Calculated results with some random noise added

approximate HSE06 gives the N-N pair (N_i–N_i) in monoclinic HfO2 (space group P21/c, No. 14) a (4+/2+) CTL above the VBM of 1.16 eV. approximate HSE06 predicts that the O-Te pair (O_i–Te_Si) in c-Si has an association energy for Te_Si^2+ + O_i^0 -> (Te_Si–O_i)^2+ (energy cost of separating the pair) of 0.28 eV.